Machine-learning estimates, not calculations

With ML-HSE06, we obtain for a complex of the O_S substitutional defect and Be at a site normally held by Mo at nearest-neighbour separation in 2H-MoS2 (remark: shallow levels aren't counted) a transition level above valence band (-2/-3) of 1.12 eV.
With ML-hybrid DFT (HSE06), we obtain for Sc on Hf's site next to interstitial vanadium (V, which isn't a vacancy) in monoclinic HfO2 [P21/c] (remark: shallow levels aren't counted) a (2+/+) double donor level above the valence band of 2.74 eV.
Calculations on the Ba_Ti-Re_Ti pair in anatase TiO2 with ML-estimated HSE06 (remark: shallow levels aren't counted) yield a transition level above valence band (+1/0) of 2.9 eV.
With ML-HSE06, we obtain for a complex of Na on the Si site and Sb on the Si site in beta-Si3N4 (remark: shallow levels aren't counted) a thermodynamic 0/-1 level above the valence band of 1.76 eV.
Calculations on one Fe atom in place of a host Sn atom immediately neighbouring the Mg-on-Sn substitution in rutile SnO2 [P42/mnm] with ML-predicted HSE06 (remark: shallow levels aren't counted) yield a transition level above valence band (0/-1) of 1.27 eV.
With ML-predicted HSE06, we obtain for the Ti-on-Ga substitution and Ti occupying one Ga site on neighbouring sites in monoclinic Ga2O3 (remark: shallow levels aren't counted) a ε(+2/+1) above the valence band maximum of 3.11 eV.
With ML-estimated HSE06, we obtain for I at a site normally held by O and substitutional F on the O site on neighbouring sites in HfZrO4 [Pc] (an ordered alloy) (remark: shallow levels aren't counted) a +6/+4 charge-state transition energy above the VBM of 0.37 eV.
With estimated HSE06, we obtain for a nearest-neighbor pair of a Cu interstitial and substitutional Fe on the Ga sublattice in wurtzite GaN [P63mc] (remark: shallow levels aren't counted) a +1/0 level relative to the VBM of 1.88 eV.
Calculations on a pair made of the Cr interstitial and the vanadium interstitial in germanium with surrogate DFT-HSE06 (remark: shallow levels aren't counted) yield a transition level above valence band (+2/+1) of 0.15 eV.
Calculations on Re on W's site next to a vacancy of S in 2H-WS2 [P63/mmc] with ML-HSE06 (remark: shallow levels aren't counted) yield a (0/-1) level measured from the valence band maximum of 1.04 eV.
Calculations on the 1NN complex of Cl at a site normally held by O with Cu at an interstitial site in monoclinic ZrO2 [P21/c] with surrogate HSE06 (remark: shallow levels aren't counted) yield a 0/-1 level relative to the VBM of 4.91 eV.
With estimated hybrid DFT (HSE06), we obtain for Si-site vanadium neighboring the Si vacancy in zinc-blende Si0.5Ge0.5 (an ordered alloy) (remark: shallow levels aren't counted) a (0/-1) defect level above the top of the valence band of 0.38 eV.